## Zn2ScTi2NbO10 (C2221, orthorhombic)
ML-r2SCAN results
remark: without LO-TO splitting
highest-frequency Γ mode without LO–TO splitting: 830 cm⁻¹

## Ca2MnCoGe4O12 (R-3, rhombohedral)
ML-r²SCAN+U results
remark: without LO-TO splitting
highest-frequency Γ mode without LO–TO splitting: 764 cm⁻¹